amorphous SiO₂/HfO₂ with a mixed-oxide dipole layer (50% Ba, 50% Ta) by ML-r2SCAN (remark: a learned potential made the glass; this method failed a lab check; the HfO2 is largely crystalline) → threshold voltage shift ΔV_th -0.784 V
O₆SZn₃ (P1̄, triclinic) by ML-r2SCAN → predicted VBM–CBM gap 3.19 eV
C₂PtRb₂ (P3̄m1, trigonal), (213̄0) face, from the bulk band edges by ML-r2SCAN → ionization energy 2.56 eV
Co₂MgTa (Pnma, orthorhombic) by ML-PBEsol → electron-phonon resistivity at 300 K 64 μΩ·cm